Estimates for ideal, clean interfaces

surrogate r²SCAN+rVV10 gives Cu3Au(111) on K-ended KMgF3(001) (cubic perovskite structure) (remark: this method failed a lab check: a work of adhesion's change between two substrates) an interfacial work of separation of 0.32 J m-2. surrogate r²SCAN+rVV10 predicts that Fm-3m Co(100) on P-6m2 WN(0001) has an interfacial work of separation of 6.23 J m-2.